crystal & symmetry & functional & remark & result \\
\hline
MoSe$_2$ (0001) covered by cubic ZrO$_2$ (111) & - & ML-r2SCAN+rVV10 with HSE06 band edges & - & valence band discontinuity ΔE$_v$ (positive if higher in the film) -2.46 eV \\
Sc$_2$CuZn$_6$ & C2/m & ML-r²SCAN & - & predicted band gap E$_g$ 0.00 eV \\
Al$_4$C$_3$ (0001) covered by cubic C (111) & - & ML-r2SCAN+rVV10 with HSE06 band edges & - & valence band discontinuity ΔE$_v$ (positive if higher in the film) 0.08 eV \\
Se2O3F3 & R-3 & ML-HSE06 & - & predicted band gap E$_g$ 4.51 eV \\
Ra$_2$SbAmO$_6$ & C2/m & ML-r²SCAN & - & effective hole mass 3.09 m₀ \\
CoSb$_3$(NO$_4$)$_6$ & R3 & ML-r2SCAN+U & - & bulk modulus B 32.2 GPa \\
La$_4$Si$_2$O$_7$Se$_3$ & I4$_1$/amd & ML-r²SCAN & - & ε$_∞$ 5.21 \\
Sr$_4$IrGa$_{12}$ & Im-3m & ML-r²SCAN & - & ΔH$_f$ -0.36 eV/atom \\
P-6m2 ZrTe(10-11) on P4mm BaTiO3(100) & - & ML-r2SCAN+rVV10 with HSE06 band edges & this method failed a lab check & n-SBH 0.06 eV \\
Hg$_x$Zn$_{1-x}$S (x = 0.625)/In$_{0.125}$Al$_{0.5625}$Ga$_{0.3125}$As$_{0.5}$Sb$_{0.5}$ heterojunction on a (110) GaSb substrate & - & ML-HSE06+SOC & this method failed a lab check & valence band discontinuity ΔE$_v$ (positive if higher in the first layer) -0.77 eV \\
EuHfTh2SbO10 & C2/c, monoclinic & ML-r²SCAN & - & G 80 GPa \\
La$_4$OSb$_2$Se & I-4m2 & ML-r2SCAN+rVV10 & - & ΔH$_f$ -2.04 eV/atom \\
MoSi$_2$ (110)–monolayer WS$_2$ interface & - & ML-r2SCAN+rVV10 & - & W$_{ad}$ (unrelaxed) 0.65 J/m² \\
AgV(SO$_4$)$_2$ & R-3 & ML-r2SCAN+U & - & CBM effective mass 10.8 m₀ \\
YCu4SiP4 & P-3m1 & ML-r²SCAN & - & ΔH$_f$ -0.42 eV/atom \\
Ca$_2$VCrO$_6$ & Imma & ML-r²SCAN & - & bulk modulus B 186 GPa \\